Surrogate-model predictions

ML-r2SCAN+rVV10 gives Fm-3m Au(100) on Pbcn W2C(010) an interfacial work of separation of 3.36 J/m². ML-r2SCAN+rVV10 gives Pd(001) on NbSi2(0001) (C40 structure) (remark: this method has passed no lab check, and failed one on pairs that react) an interfacial work of separation of 4.45 J/m². ML-r2SCAN+rVV10 predicts that a WC (11-20)/Hf (0001) stack has an interfacial work of separation of 5.04 J/m². ML-r2SCAN+rVV10 gives Fm-3m LaBi(100) on Fd-3m LaRu2(111) an interfacial work of separation of 1.41 J/m². ML-r2SCAN+rVV10 gives a Nd₂O₂Se (01-11)/SrTiO₃ (100) stack an interfacial work of separation of 1.5 J/m². ML-r2SCAN+rVV10 gives a NiGe (101)/CuAl (10-1) stack an interfacial work of separation of 2.87 J/m². ML-r2SCAN+rVV10 predicts that a hexagonal La (0001)/Ta₂C (10-10) stack has an interfacial work of separation of 3.96 J/m². ML-r2SCAN+rVV10 predicts that a Nb₄O₅ (100)/NdCuS₂ (001) stack (remark: this method failed a lab check: work of separation) has an interfacial work of separation of 1.87 J/m².